Estimates for ideal, clean interfaces

Task: estimate the estimated r2SCAN+rVV10 result for the Fe4N(110) (Pm-3m)/Ru2Si(010) (Pnma) interface.
Answer: ideal work of separation 4.6 J/m2

Q: What does estimated r2SCAN+rVV10 give for Pmmn Cu3Sn(001) on Pnma PdGe(111)?
A: The ideal work of separation is 2.1 J/m2.

Task: estimate the estimated r2SCAN+rVV10 result for Pm-3n V3Sb(100) on Fm-3m HoS(100).
Answer: ideal work of separation 1.9 J/m2

Q: What does estimated r2SCAN+rVV10 give for Au(001) on Al2O3(11−20) (corundum structure) (remark: this method failed a lab check: a work of adhesion's change between two substrates)?
A: The ideal work of separation is 0.8 J/m2.

Task: estimate the estimated r2SCAN+rVV10 result for the Sr2Ta2O7(010) (Cmcm)/CaH2(011) (Pnma) interface.
Answer: ideal work of separation 1 J/m2

Task: estimate the estimated r2SCAN+rVV10 result for the NiGe(111)/Sn(100) interface (remark: this method has passed no lab check, and failed one on pairs that react).
Answer: ideal work of separation 1.3 J/m2

Q: What does estimated r2SCAN+rVV10 give for the K2Te(111) (Fm-3m)/BaF2(111) (Fm-3m) interface?
A: The ideal work of separation is 0.2 J/m2.

Task: estimate the estimated r2SCAN+rVV10 result for the NbTe2(20-1) (C2/m)/Mo2GaC(0001) (P63/mmc) interface.
Answer: ideal work of separation 2.2 J/m2